Machine-learning estimates, not calculations

BaZnO2(01-12)/Sr3Sn2O7(100) stack by estimated r²SCAN+rVV10 -> work of separation 1.03 J m⁻²
P6/mmm BaAg5(11-21) on P21/c MoO2(10-1) by estimated r²SCAN+rVV10 -> work of separation 1.32 J m⁻²
WC(10-10)/Ti(0001) stack by estimated r²SCAN+rVV10 -> work of separation 6.39 J m⁻²
Ti3AlN(110)/Ga2AsP(112) [zincblende (110)] stack by estimated r²SCAN+rVV10 (remark: this method failed a lab check: work of separation) -> work of separation 2.95 J m⁻²
Nb5B6(010)/PbTe(100) stack by estimated r²SCAN+rVV10 (remark: this method failed a lab check: work of separation) -> work of separation 2.3 J m⁻²
Fm-3m PbF2(111) on Fm-3m NiO(100) by estimated r²SCAN+rVV10 -> work of separation 0.77 J m⁻²
hexagonal La(0001)/HfSe2(0001) stack by estimated r²SCAN+rVV10 (remark: this method failed a lab check: work of separation) -> work of separation 1.93 J m⁻²
P63/mmc Sm(0001) on Fm-3m Xe(111) by estimated r²SCAN+rVV10 (remark: this method failed a lab check: work of separation) -> work of separation 0.41 J m⁻²